tetragonal SnHgCuAgSe$_4$ (I$\bar{4}$, #82) was studied in ML-HSE06, where its high-frequency dielectric constant equals 10.8.

Within ML-r²SCAN, Sr8Mg4Bi18Se3O36 (I-43m) is found to have a high-frequency dielectric constant of 4.98.

BaCa2O3 (C2/c) was studied in ML-HSE06, where its high-frequency dielectric constant equals 3.53.

monoclinic ZrZnLa$_2$O$_6$ (P2$_1$/c, #14) was studied in ML-r²SCAN, where its clamped-ion permittivity ε$_∞$ computed with the r2SCAN functional equals 4.69.

Within ML-r²SCAN, Ba3Nb2O8 (C2/c) is found to have a clamped-ion permittivity ε$_∞$ computed with the r2SCAN functional of 3.46.

Within ML-r2SCAN+U and HSE06, PuPaMoO7 (Cm) is found to have a high-frequency dielectric constant of 5.14.

monoclinic CoMgCl$_4$ (P2/m, #10) was studied in ML-HSE06, where its high-frequency dielectric constant equals 3.08.

rhombohedral Y$_7$As$_3$Se$_6$ (R$\bar{3}$, #148) was studied in ML-r²SCAN, where its clamped-ion permittivity ε$_∞$ computed with the r2SCAN functional equals 8.2.